Values estimated by a neural network for real and hypothetical materials:

LaRu$_{2}$ (100) (Fd$\bar{3}$m)/LuNiSb (100) (F$\bar{4}$3m) junction, coincidence cell 4; ML-r2SCAN+rVV10 (remark: this method failed a lab check); work per unit area to separate the interface into two free surfaces: 2.82 J/m^2
Fddd TiSi2(001) on I-42d CuInTe2(001); ML-r2SCAN+rVV10 (remark: this method failed a lab check); work per unit area to separate the interface into two free surfaces: 1.44 J/m^2
GaN (10$\bar{1}$0) (P6$_{3}$mc)/YVO$_{4}$ (110) (I4$_{1}$/amd) junction; ML-r2SCAN+rVV10 (remark: this method failed a lab check); work per unit area to separate the interface into two free surfaces: 1.07 J/m^2
TiO$_{2}$ (110) (P4$_{2}$/mnm)/MgH$_{2}$ (100) (P4$_{2}$/mnm) junction, coincidence cell 3; ML-r2SCAN+rVV10 (remark: this method failed a lab check); work per unit area to separate the interface into two free surfaces: 1.36 J/m^2
La$_{2}$BiO$_{2}$ (101) (I4/mmm)/BN (0001) (P6$_{3}$/mmc) junction; ML-r2SCAN+rVV10 (remark: this method failed a lab check); work per unit area to separate the interface into two free surfaces: 0.35 J/m^2
CoF$_{2}$ (100) (P4$_{2}$/mnm)/ZnAl$_{2}$S$_{4}$ (110) (Fd$\bar{3}$m) junction; ML-r2SCAN+rVV10 (remark: this method failed a lab check); work per unit area to separate the interface into two free surfaces: 0.87 J/m^2
RbLuSe$_{2}$ (0001) (R$\bar{3}$m)/Ge$_{2}$Sb$_{2}$Te$_{5}$ (0001) (P$\bar{3}$m1) junction; ML-r2SCAN+rVV10 (remark: this method failed a lab check); work per unit area to separate the interface into two free surfaces: 0.27 J/m^2
R-3 CaPdF6(11-20) on Pm-3m SrZrO3(100); ML-r2SCAN+rVV10 (remark: this method failed a lab check); work per unit area to separate the interface into two free surfaces: 1.37 J/m^2